Estimates for ideal, clean interfaces

| Compound | Functional | Remark | Work of separation [J/m²] |
|---|---|---|---|
| P63/mmc Tb(10-10) on Pm-3m ZrRu(100) | surrogate r²SCAN+rVV10 | - | 3.99 |
| Im-3m Li(110) on P6/mmm ZrB2(10-11) | surrogate r²SCAN+rVV10 | - | 2.13 |
| Ir(111) on top of SiC(10$\bar{1}$0) (4H structure) | surrogate r²SCAN+rVV10 | this method failed its lab check | 3.53 |
| CaZnF$_{4}$(112)/Rb$_{2}$S$_{3}$(110) stack | surrogate r²SCAN+rVV10 | - | 0.54 |